{"formula": "C12H9HgCl2S3", "sg": "P4/mbm", "xc": "ML-r2SCAN+rVV10 shifted to the HSE06 gap", "photon energy hν at the 1 per micron onset of direct absorption [eV]": 3.08}
{"formula": "strontium calcium bromide Sr2CaBr6", "sg": "P2_1/c", "xc": "ML-r2SCAN+rVV10 shifted to the HSE06 gap", "photon energy hν at the 1 per micron onset of direct absorption [eV]": 6.04}
{"formula": "Li2SeCl6", "sg": "P-31m", "xc": "ML-r2SCAN shifted to the HSE06 gap + spin-orbit coupling", "photon energy hν at the 1 per micron onset of direct absorption [eV]": 3.22}
{"formula": "Cs2C3O3N3H", "sg": "Cmcm", "xc": "ML-r2SCAN shifted to the HSE06 gap", "photon energy hν at the 1 per micron onset of direct absorption [eV]": 6.22}
{"formula": "magnesium gold fluoride MgAu2F8", "sg": "P4/mcc", "xc": "ML-r2SCAN shifted to the HSE06 gap", "photon energy hν at the 1 per micron onset of direct absorption [eV]": 4.64}
{"formula": "GeV4O8", "sg": "F-43m", "xc": "ML-r2SCAN shifted to the HSE06 gap", "photon energy hν at the 1 per micron onset of direct absorption [eV]": 2.29}
{"formula": "strontium bismuth copper sulfide SrBiCuS3", "sg": "Pnma", "xc": "ML-r2SCAN shifted to the HSE06 gap", "photon energy hν at the 1 per micron onset of direct absorption [eV]": 2.13}
{"formula": "cesium yttrium neptunium selenide Cs2Y2NpSe6", "sg": "C2/m", "xc": "ML-r2SCAN+rVV10 shifted to the HSE06 gap", "photon energy hν at the 1 per micron onset of direct absorption [eV]": 2.76}
{"formula": "lithium strontium plutonium oxide LiSr2PuO6", "sg": "C2/c", "xc": "ML-r2SCAN shifted to the HSE06 gap", "photon energy hν at the 1 per micron onset of direct absorption [eV]": 3.43}
{"formula": "MgRuV(PO4)3", "sg": "Cc", "xc": "ML-r2SCAN+U shifted to the HSE06 gap", "photon energy hν at the 1 per micron onset of direct absorption [eV]": 2.03}
{"formula": "RbNaLaErSe4", "sg": "P1", "xc": "ML-r2SCAN+rVV10 shifted to the HSE06 gap", "photon energy hν at the 1 per micron onset of direct absorption [eV]": 3.28}
{"formula": "Rb6SiH3I5", "sg": "P3m1", "xc": "ML-r2SCAN+rVV10 shifted to the HSE06 gap", "photon energy hν at the 1 per micron onset of direct absorption [eV]": 3.86}
{"formula": "Na6Mg3Cl8F4", "sg": "Pc", "xc": "ML-r2SCAN shifted to the HSE06 gap", "photon energy hν at the 1 per micron onset of direct absorption [eV]": 6.76}
{"formula": "Ca2IF3", "sg": "Cm", "xc": "ML-r2SCAN+rVV10 shifted to the HSE06 gap", "photon energy hν at the 1 per micron onset of direct absorption [eV]": 5.60}
{"formula": "C2Cs3OF5", "sg": "P2_1/m", "xc": "ML-r2SCAN+rVV10 shifted to the HSE06 gap", "photon energy hν at the 1 per micron onset of direct absorption [eV]": 7.37}
{"formula": "Ba2CaP2", "sg": "Ibam", "xc": "ML-r2SCAN+rVV10 shifted to the HSE06 gap", "photon energy hν at the 1 per micron onset of direct absorption [eV]": 1.67}